Surrogate-model predictions

estimated hybrid DFT (HSE06) run on low quartz (SiO2), V_O-Li_Si pair (remark: shallow levels aren't counted) finished: triple acceptor level (3−/2−) above Ev = 6.07 eV